Calculated results with some random noise added

HfO2 (space group Pca21), Ni interstitial migration, polar orthorhombic, q = +2, unpaired electrons: 2 by approximate r2SCAN meta-GGA => Em along [0 0 1] 2.7 eV